Estimated by a model fitted to DFT

## VTc (100)/6H SiC (10-10)
ML-estimated r2SCAN+rVV10 results
remark: this method failed a lab check: work of separation
work of separation: 5.33 J m-2

## In (110)/polar orthorhombic ZrO2 (100)
ML-estimated r2SCAN+rVV10 results
remark: this method failed a lab check: work of separation
work of separation: 0.42 J m-2

## P-62m Pd2Si(0001) on P-3m1 Ho2O2Se(0001)
ML-estimated r2SCAN+rVV10 results
remark: this method failed a lab check: work of separation
work of separation: 1.5 J m-2

## Cr5B3 (001)/KF (100)
ML-estimated r2SCAN+rVV10 results
remark: this method failed a lab check: work of separation
work of separation: 0.37 J m-2

## P213 CoSi(110) on Fm-3m CdF2(110)
ML-estimated r2SCAN+rVV10 results
remark: this method failed a lab check: work of separation
work of separation: 1.03 J m-2

## ZrN (100)/hexagonal GaN (10-10)
ML-estimated r2SCAN+rVV10 results
remark: this method failed a lab check: work of separation
work of separation: 2.11 J m-2

## Bi2GeTe4 (0001)/AlP (110)
ML-estimated r2SCAN+rVV10 results
work of separation: 0.31 J m-2

## VN (100)/LaOS (201)
ML-estimated r2SCAN+rVV10 results
remark: this method failed a lab check: work of separation
work of separation: 1.05 J m-2

## I4/mcm Ta2Ni(101) on I4/mmm In(110)
ML-estimated r2SCAN+rVV10 results
work of separation: 3.32 J m-2

## Rh (111)/OsAl2 (110)
ML-estimated r2SCAN+rVV10 results
remark: this method failed a lab check: work of separation
work of separation: 5 J m-2

## P-3m1 Ta2C(0001) on P63/mcm Zr5Ge3(0001)
ML-estimated r2SCAN+rVV10 results
work of separation: 4.2 J m-2

## I4/mmm ZrAl3(101) on Fm-3m Pd(110)
ML-estimated r2SCAN+rVV10 results
work of separation: 5.18 J m-2

## Pd3Te2 (021)/FePt (001)
ML-estimated r2SCAN+rVV10 results
work of separation: 3.31 J m-2

## PrCd (110)/YPtSb (110)
ML-estimated r2SCAN+rVV10 results
remark: this method failed a lab check: work of separation
work of separation: 1.95 J m-2

## rhombohedral LaAlO3 (01-12)/TiO2 (112) (I41/amd)
ML-estimated r2SCAN+rVV10 results
work of separation: 1.93 J m-2

## TaO2 (110)/Cr (111)
ML-estimated r2SCAN+rVV10 results
work of separation: 2.68 J m-2

## ZrRu (111)/Bi2GeO5 (100)
ML-estimated r2SCAN+rVV10 results
remark: this method failed a lab check: work of separation
work of separation: 2.93 J m-2

## HfTe2 (0001)/ScAlCO (01-12)
ML-estimated r2SCAN+rVV10 results
remark: this method failed a lab check: work of separation
work of separation: 0.51 J m-2

## TaO2 (101)/CaH2 (011)
ML-estimated r2SCAN+rVV10 results
remark: this method failed a lab check: work of separation
work of separation: 1.62 J m-2

## TiSb2 (112)/CrB (021)
ML-estimated r2SCAN+rVV10 results
work of separation: 3.9 J m-2

## Nb3Sn (110)/LiO (11-20)
ML-estimated r2SCAN+rVV10 results
remark: this method failed a lab check: work of separation
work of separation: 6.82 J m-2

## R-3m RbErO2(0001) on P63/mmc Al5C3N(0001)
ML-estimated r2SCAN+rVV10 results
work of separation: 0.32 J m-2

## ZrSi2 (010)/Mo (110)
ML-estimated r2SCAN+rVV10 results
work of separation: 5.03 J m-2

## Fd-3m LaNi2(111) on Pm-3m MgAu(111)
ML-estimated r2SCAN+rVV10 results
work of separation: 2.33 J m-2

## Cmcm NiB(110) on P63/mmc Mg(10-11)
ML-estimated r2SCAN+rVV10 results
work of separation: 2.96 J m-2

## P-3m1 Ta2C(0001) on Pm-3m LaMg(110)
ML-estimated r2SCAN+rVV10 results
work of separation: 2.93 J m-2

## Y4C5 (100)/TiGa3 (101)
ML-estimated r2SCAN+rVV10 results
work of separation: 1.61 J m-2

## AgYTe2 (001)/K2PtCl4 (201)
ML-estimated r2SCAN+rVV10 results
work of separation: 0.22 J m-2

## CaSb2O6 (11-20)/Ca2Ge (100)
ML-estimated r2SCAN+rVV10 results
work of separation: 2.14 J m-2

## BaS3 (001)/LiCl (100)
ML-estimated r2SCAN+rVV10 results
work of separation: 0.22 J m-2

## BAs (111)A/WSe2 (0001)
ML-estimated r2SCAN+rVV10 results
work of separation: 0.36 J m-2

## ZnTiO3 (10−14) (ilmenite structure)/Ce (111) interface
ML-estimated r2SCAN+rVV10 results
remark: this method failed a lab check: a work of adhesion's change between two substrates
work of separation: 2.46 J m-2